A fitted model's guesses for real and hypothetical materials:

ML-DFT-r2SCAN run on I1 K1 Ni1 O6 (#149) finished: (k_t²)_max = 0.28 %